Surrogate-model predictions

crystal  method  ideal work of separation (W_sep) [J m⁻²]
TaSi₂ (101̄0) (P6₄22)/ZrC (100) (Fm3̄m)  ML-r2SCAN+rVV10  2.8
Fm-3m PrH2(111) on Fm-3m Th(100)  ML-r2SCAN+rVV10  1.6